Estimates, from a fitted model

For each compound: ML-estimated formation enthalpy [eV/atom]; ML-estimated highest phonon frequency [cm-1]; ML-estimated tensile modulus [GPa]
SnNbF7 (P21/m) is -2.90, 695, 44.0
KFe(SiO3)2 is -2.66, 1106, 101
Sr3MoO6 is -2.85, 780, 135
SiIr7 is -0.17, 320, 371
Li2MnS2 is -1.33, 391, 70
Sb2TeSI2 is -0.25, 269, 26.4
InAg3F6 is -1.76, 496, 32.7
PbI is -0.47, 86.0, 21.1